Properties predicted by machine learning (not first-principles results):

We ran ML-r2SCAN+rVV10 on BiSI (bismuth sulfoiodide) in Pnma (temp. 300 K) and found that its k_L (no isotope scattering) is 1.13 W/(m K).
We ran ML-r²SCAN on Zn3AuGaO6 in P21/m (at 300 K) and found that its k_L (no isotope scattering) is 16.5 W/(m K).
We ran ML-r²SCAN on PbCs2Ge in P-42_1m (temperature: 300) and found that its isotropic average of the lattice thermal conductivity tensor at 300 K without isotopic disorder (phonon Boltzmann equation, r2SCAN meta-GGA) is 0.240 W/(m K).
When CdSiO3 (cadmium metasilicate) in R-3 is calculated with ML-r²SCAN, the isotropic average of the lattice thermal conductivity tensor at 300 K without isotopic disorder (phonon Boltzmann equation, r2SCAN meta-GGA) is 10.3 W/(m K).
When Ba2GeSiN4 in Cmc2_1 (temp. 300 K) is calculated with ML-r²SCAN, the k_L (no isotope scattering) is 5.1 W/(m K).
When SrAl2C2 in P-3m1 (at 300 K) is calculated with ML-r²SCAN, the k_L (no isotope scattering) is 21.0 W/(m K).
We ran ML-r²SCAN on InBi3Ta4O16 in C222 (at 300 K) and found that its k_L (no isotope scattering) is 1.64 W/(m K).
When Li2K2GeS4 in Fddd (temp. 300 K) is calculated with ML-r²SCAN, the k_L (no isotope scattering) is 0.84 W/(m K).
When Ca5SrAs4 in P-3m1 is calculated with ML-r2SCAN+rVV10, the isotropic average of the lattice thermal conductivity tensor at 300 K without isotopic disorder (phonon Boltzmann equation, r2SCAN meta-GGA) is 1.64 W/(m K).
When Zn3TeAt3Se3 in Pmc21 is calculated with ML-r²SCAN, the isotropic average of the lattice thermal conductivity tensor at 300 K without isotopic disorder (phonon Boltzmann equation, r2SCAN meta-GGA) is 0.80 W/(m K).
When YSbO4 in P2_1/c is calculated with ML-r²SCAN, the isotropic average of the lattice thermal conductivity tensor at 300 K without isotopic disorder (phonon Boltzmann equation, r2SCAN meta-GGA) is 6.2 W/(m K).
When chalcopyrite MgSiSb2 (temperature: 300) is calculated with ML-r²SCAN, the isotropic average of the lattice thermal conductivity tensor at 300 K without isotopic disorder (phonon Boltzmann equation, r2SCAN meta-GGA) is 12.2 W/(m K).
We ran ML-r²SCAN on Pb3Ga2Ti3Ba2O14 in P-1 (temp. 300 K) and found that its k_L (no isotope scattering) is 1.40 W/(m K).
When YO(VO3) in Pcca (at 300 K) is calculated with ML-r2SCAN+rVV10, the k_L (no isotope scattering) is 6.2 W/(m K).
When Zr3BN5 in P-6 (temperature: 300) is calculated with ML-r2SCAN+rVV10, the isotropic average of the lattice thermal conductivity tensor at 300 K without isotopic disorder (phonon Boltzmann equation, r2SCAN meta-GGA) is 8.9 W/(m K).
We ran ML-r²SCAN on K2Na6Cu7SnP11 in P21/m (at 300 K) and found that its k_L (no isotope scattering) is 0.95 W/(m K).
We ran ML-r2SCAN+U on ZnCaSi2O6 in C2/c (temp. 300 K) and found that its k_L (no isotope scattering) is 5.3 W/(m K).
When MnNiDy2O6 in P-3m1 (temp. 300 K) is calculated with ML-r2SCAN+U, the k_L (no isotope scattering) is 5.4 W/(m K).
When MoKCsSe4 in P2_1/m (temperature: 300) is calculated with ML-r2SCAN+rVV10, the isotropic average of the lattice thermal conductivity tensor at 300 K without isotopic disorder (phonon Boltzmann equation, r2SCAN meta-GGA) is 0.36 W/(m K).
We ran ML-r²SCAN on W4YLiGe7N16 in R3m (temperature: 300) and found that its isotropic average of the lattice thermal conductivity tensor at 300 K without isotopic disorder (phonon Boltzmann equation, r2SCAN meta-GGA) is 63 W/(m K).
We ran ML-r2SCAN+rVV10 on TmY3Li4Se8 in C2 (temp. 300 K) and found that its k_L (no isotope scattering) is 1.73 W/(m K).
We ran ML-r²SCAN on CoSrOS in P6_3mc (temp. 300 K) and found that its k_L (no isotope scattering) is 8.6 W/(m K).
When GaCuO3 in C2/m (temp. 300 K) is calculated with ML-r2SCAN+U, the k_L (no isotope scattering) is 22.4 W/(m K).
When Sn2In4BeMgP8 in I-42m is calculated with ML-r2SCAN+rVV10, the isotropic average of the lattice thermal conductivity tensor at 300 K without isotopic disorder (phonon Boltzmann equation, r2SCAN meta-GGA) is 23.2 W/(m K).